strontium hafnium oxide Sr₂HfO₄ (space group Pbam), T = 300 K; ML-r²SCAN; four phonon percent of heat carrying phonons scattering: 6.1
BOF (boron oxyfluoride) (space group Pnma), T = 300 K; ML-r²SCAN; four phonon percent of heat carrying phonons scattering: 32.0
LiHSO₃ (space group P2₁2₁2₁), T = 300 K; ML-r²SCAN; four phonon percent of heat carrying phonons scattering: 32.8
InCrB₂O₆ (space group R-3), T = 300 K; ML-r2SCAN+U; four phonon percent of heat carrying phonons scattering: 3.02
RaSrMgS3 (space group P21), at 300 K; ML-r2SCAN+rVV10; four phonon percent of heat carrying phonons scattering: 6.9
scandium zirconium tantalum nitride Sc₂ZrTaN₅ (space group Cmc2₁), T = 300 K; ML-r²SCAN; four phonon percent of heat carrying phonons scattering: 6.7
rubidium copper chromium sulfide Rb₂Cu₂CrS₄ (space group P4₂/mcm), T = 300 K; ML-r²SCAN; four phonon percent of heat carrying phonons scattering: 14.0
Li₃BO₃ (lithium orthoborate) (space group P2₁/c), T = 300 K; ML-r2SCAN+rVV10; four phonon percent of heat carrying phonons scattering: 8.3